Approximate values from a learned model

According to ML-r²SCAN+rVV10 with HSE06 band edges, half-Heusler NdPdBi(110) deposited on tetragonal SrS<sub>2</sub>(001) (remark: 4f levels left out) has a valence band offset of NdPdBi with respect to SrS<sub>2</sub> of 1.1 eV.
According to ML-HSE06, Ni<sub>8</sub>Rh<sub>2</sub>Zn (C2/m) has an estimated energy band gap of 0.0 eV.
According to ML-r²SCAN+rVV10, Al<sub>2</sub>F<sub>6</sub>SeSn (P2<sub>1</sub>/c) has an estimated energy band gap of 3.3 eV.
At the ML-HSE06 level, As on Se's site in CdB4As4Se (R3m) (remark: further charges may be stable) shows a trap level E<sub>t</sub> − E<sub>v</sub> (0/-1) of 0.5 eV.
According to ML-r²SCAN+rVV10, bilayer TaPd2S3 (remark: this method failed a lab check) has an energy per unit area required to separate the layers of 0.38 J/m^2.
At the ML-r²SCAN+rVV10 level, KSrTaSe4 (P-1) shows a m<sub>h</sub> of 1.4 m0.
At the ML-r²SCAN+rVV10 level, the B1 MgO(100)/fluorite-type PtIn<sub>2</sub>(111) interface (remark: this method failed a lab check) shows a work per unit area to separate the interface into two free surfaces of 0.6 J/m^2.
According to ML-r2SCAN, lithium in tungsten at 400 K has a Gibbs energy of GB segregation of -0.9 eV.
According to ML-r2SCAN, MgPd<sub>8</sub>Ti<sub>2</sub>(11-1) (C2/m) has a vacuum work function of 4.3 eV.
According to an ML model of a dielectric-dependent hybrid with spin–orbit coupling, the Sr<sub>0.5</sub>Ba<sub>0.5</sub>ZrO<sub>3</sub>/SrZrO<sub>3</sub> heterojunction, strained to SrTiO<sub>3</sub> (001) (remark: this method failed a lab check) has a conduction band offset of SrZrO<sub>3</sub> with respect to Ba<sub>0.5</sub>Sr<sub>0.5</sub>ZrO<sub>3</sub> of 0.3 eV.
According to ML-r²SCAN+rVV10, the orthorhombic BiNbO<sub>4</sub>(010)/orthorhombic GdAlO<sub>3</sub>(100) interface (remark: this method failed a lab check) has a work per unit area to separate the interface into two free surfaces of 1.1 J/m^2.
According to an ML model of a dielectric-dependent hybrid with spin–orbit coupling, the β-Al<sub>1.5</sub>In<sub>0.25</sub>Ga<sub>0.25</sub>O<sub>3</sub>/β-Al<sub>1.25</sub>In<sub>0.25</sub>Ga<sub>0.5</sub>O<sub>3</sub> heterojunction, strained to β-Al<sub>1.5</sub>Ga<sub>0.5</sub>O<sub>3</sub> (−201) (remark: this method failed a lab check) has a valence band offset of β-Al<sub>1.5</sub>In<sub>0.25</sub>Ga<sub>0.25</sub>O<sub>3</sub> with respect to β-Al<sub>1.25</sub>In<sub>0.25</sub>Ga<sub>0.5</sub>O<sub>3</sub> of -0.1 eV.
At the ML-r2SCAN level, amorphous Ti67Ba18La15 oxide (remark: a learned potential made the glass) shows an ε<sub>s</sub> of 23.
According to ML-r²SCAN+rVV10, amorphous ZrO<sub>2</sub>-SrO (36 mol% SrO, balance ZrO<sub>2</sub>) (remark: a learned potential made the glass) has a formation energy of -3.5 eV per atom.
At the ML-HSE06 level, amorphous Ge<sub>20</sub>S<sub>51</sub>Si<sub>29</sub> (remark: a learned potential made the glass) shows an estimated E<sub>gap</sub> (excl. tail states) of 2.7 eV.
According to ML-r²SCAN+U, YMn3(BO3)4 (R3) (at 300 K) has an isotopically pure lattice thermal conductivity of 4 W/(m K).